Estimated by a model fitted to DFT

{"formula": "NiAl(110) on TiO2(110) (rutile structure)", "xc": "estimated r²SCAN+rVV10", "remark": "this method failed a lab check: a work of adhesion's change between two substrates", "work of separation [J m-2]": 1.32}
{"formula": "WC(10-10) [P-6m2] covered by Zr2InN(0001) [P6_3/mmc]", "xc": "estimated r²SCAN+rVV10", "work of separation [J m-2]": 5.56}
{"formula": "Cmcm CaTi2O4(010) on I4/mmm MoSi2(001)", "xc": "estimated r²SCAN+rVV10", "work of separation [J m-2]": 2.44}
{"formula": "RuAl2(101) [Fddd] covered by Zn2PN3(100) [Cmc2_1]", "xc": "estimated r²SCAN+rVV10", "work of separation [J m-2]": 1.97}
{"formula": "AgInO2(01-12) [R-3m] covered by Al(110) [Fm-3m]", "xc": "estimated r²SCAN+rVV10", "remark": "this method failed a lab check: work of separation", "work of separation [J m-2]": 1.88}
{"formula": "PtSi(011) [Pnma] covered by TaMoN(001) [P4/nmm]", "xc": "estimated r²SCAN+rVV10", "work of separation [J m-2]": 1.82}
{"formula": "Pt3Sn(111) in contact with TiN(001)", "xc": "estimated r²SCAN+rVV10", "remark": "this method has passed no lab check, and failed one on pairs that react", "work of separation [J m-2]": 2.12}
{"formula": "Ca3SiO(100) [Pnma] covered by C(111) [Fd-3m]", "xc": "estimated r²SCAN+rVV10", "work of separation [J m-2]": 1.86}
{"formula": "AlSb(110) [F-43m] covered by V3Sn(110) [Pm-3n]", "xc": "estimated r²SCAN+rVV10", "remark": "this method failed a lab check: work of separation", "work of separation [J m-2]": 3.41}
{"formula": "WSi2(001) [I4/mmm] covered by Pd2B(110) [Pnnm]", "xc": "estimated r²SCAN+rVV10", "work of separation [J m-2]": 2.9}
{"formula": "Fe(111) [Im-3m] covered by Nb2Se3(10-1) [P2_1/m]", "xc": "estimated r²SCAN+rVV10", "work of separation [J m-2]": 1.64}
{"formula": "Ni3Sn4(20-1) [C2/m] covered by ZrPtGe(001) [Pnma]", "xc": "estimated r²SCAN+rVV10", "work of separation [J m-2]": 2.63}
{"formula": "ZnSiN2(010) [Pna2_1] covered by Ba3SnO(110) [Pm-3m]", "xc": "estimated r²SCAN+rVV10", "remark": "this method failed a lab check: work of separation", "work of separation [J m-2]": 1.25}
{"formula": "LiPd(0001) [P-6m2] covered by V3Sb(110) [Pm-3n]", "xc": "estimated r²SCAN+rVV10", "work of separation [J m-2]": 4.18}
{"formula": "Co2MnGe(111) [Fm-3m] covered by PtSn(10-11) [P6_3/mmc]", "xc": "estimated r²SCAN+rVV10", "work of separation [J m-2]": 3.47}
{"formula": "Ru(0001) [P6_3/mmc] covered by MgCu2(100) [Fd-3m]", "xc": "estimated r²SCAN+rVV10", "work of separation [J m-2]": 3.53}
{"formula": "WSe2(0001) [P6_3/mmc] covered by Re(0001) [P6_3/mmc]", "xc": "estimated r²SCAN+rVV10", "remark": "this method failed a lab check: work of separation", "work of separation [J m-2]": 1.07}
{"formula": "Pnma LaGaO3(110) on C2/c Nb2O5(100)", "xc": "estimated r²SCAN+rVV10", "work of separation [J m-2]": 1.6}
{"formula": "Re(10-11) [P6_3/mmc] covered by Ta2C(0001) [P-3m1]", "xc": "estimated r²SCAN+rVV10", "work of separation [J m-2]": 6.43}
{"formula": "Fe3Si(111) [Fm-3m] covered by ZrGe(010) [Pnma]", "xc": "estimated r²SCAN+rVV10", "work of separation [J m-2]": 3.64}
{"formula": "KrF2(101) [I4/mmm] covered by Si2N2O(100) [Cmc2_1]", "xc": "estimated r²SCAN+rVV10", "work of separation [J m-2]": 2.76}
{"formula": "YPt2(111) [Fd-3m] covered by Hf2Ge(112) [I4/mcm]", "xc": "estimated r²SCAN+rVV10", "work of separation [J m-2]": 4.31}
{"formula": "Cu2CdGeTe4(001) [I-42m] covered by Ni(110) [Fm-3m]", "xc": "estimated r²SCAN+rVV10", "remark": "this method failed a lab check: work of separation", "work of separation [J m-2]": 1.91}
{"formula": "LaAsTe(001) [Pnma] covered by Pt(110) [Fm-3m]", "xc": "estimated r²SCAN+rVV10", "remark": "this method failed a lab check: work of separation", "work of separation [J m-2]": 2.69}
{"formula": "KInTe2(211) [I4/mcm] covered by PdHg(110) [P4/mmm]", "xc": "estimated r²SCAN+rVV10", "remark": "this method failed a lab check: work of separation", "work of separation [J m-2]": 0.76}
{"formula": "Co(0001) in contact with V2C(111)", "xc": "estimated r²SCAN+rVV10", "remark": "this method has passed no lab check, and failed one on pairs that react", "work of separation [J m-2]": 3.9}
{"formula": "RbTbSe2(10-14) [R-3m] covered by Co(110) [Fm-3m]", "xc": "estimated r²SCAN+rVV10", "remark": "this method failed a lab check: work of separation", "work of separation [J m-2]": 1.24}
{"formula": "Tc(10-10) [P6_3/mmc] covered by InTe(100) [Fm-3m]", "xc": "estimated r²SCAN+rVV10", "work of separation [J m-2]": 2.15}
{"formula": "R3m NiS(11-20) on P21/c ZrO2(110)", "xc": "estimated r²SCAN+rVV10", "remark": "this method failed a lab check: work of separation", "work of separation [J m-2]": 0.6}
{"formula": "Sr(111) in contact with CaMoO4(001)", "xc": "estimated r²SCAN+rVV10", "remark": "this method failed a lab check: a work of adhesion's change between two substrates", "work of separation [J m-2]": 1.14}
{"formula": "NiMnSb(110) [F-43m] covered by ScAl3(100) [Pm-3m]", "xc": "estimated r²SCAN+rVV10", "work of separation [J m-2]": 2.4}
{"formula": "PbTiO3(100) [Pm-3m] covered by Rh(110) [Fm-3m]", "xc": "estimated r²SCAN+rVV10", "remark": "this method failed a lab check: work of separation", "work of separation [J m-2]": 2.02}